Fe3P8Ru3 (Cmmm, No. 65) by ML-DFT-r2SCAN -> average speed of sound 5.17 km/s
BaYVBN4 (Cc) by ML-DFT-r2SCAN -> average speed of sound 3.41 km/s